Estimates, from a fitted model

Columns: ML-estimated average volume per atom [Å³]; ML-estimated room-temperature thermal conductivity [W/(cm K)]; ML-estimated isotropic shear modulus [GPa]
C4Se3N5Cl3 (space group P21/m, #11) | 19.4 0.023 5.6
RbPd3Br3Cl4 | 27 0.010 6.9
Ca3Pd2O7 | 12.0 0.039 62
Y2NaTi2S2O5 | 15.1 0.024 49.2
TiSe3O8 | 13.6 0.017 29.8
Hg2H18C3I6.85Br0.15N9 | 16.7 0.008 5.2
MoSeSb2 | 23 0.052 41.6
GdLu2IO4 | 17.2 0.025 40.8